{"formula": "GaAsSb (Sb fraction 0.75)–Al0.4375Ga0.5625As0.5Sb0.5 heterointerface, coherently strained to (001)-oriented GaAs", "xc": "ML-HSE06 + SOC", "remark": "this method failed a lab check", "hole barrier from the first layer into the second [eV]": 0.5}
{"formula": "MgS0.25Se0.625Te0.125–Hg0.3125Cd0.1875Mg0.5S0.3125Se0.6875 heterointerface, coherently strained to (001)-oriented In0.5Al0.5P", "xc": "ML-HSE06 + SOC", "remark": "this method failed a lab check", "hole barrier from the first layer into the second [eV]": -0.1}
{"formula": "tetragonal Mo4SiGe6", "sg": "#121", "xc": "ML-r2SCAN", "bulk modulus [GPa]": 175}
{"formula": "Al0.8125Ga0.1875As0.75Sb0.25–AlAsP (P fraction 0.0625) heterointerface, coherently strained to (001)-oriented ZnSe", "xc": "ML-HSE06 + SOC", "remark": "this method failed a lab check", "electron barrier from the first layer into the second [eV]": -0.1}
{"formula": "amorphous Se oxide", "xc": "ML-r2SCAN", "remark": "a learned potential made the glass", "formation energy [eV/atom]": -1.4}
{"formula": "hexagonal Be3ZnKF9", "sg": "#188", "case": "at 300 K", "xc": "ML-r2SCAN", "isotopically pure lattice thermal conductivity [W/(m K)]": 1.4}
{"formula": "monoclinic InAs3O9", "sg": "#9", "xc": "ML-r2SCAN", "mean electron effective mass [m_e]": 0.5}
{"formula": "monoclinic TaO2F", "sg": "#9", "xc": "ML-HSE06", "electronic permittivity": 3.7}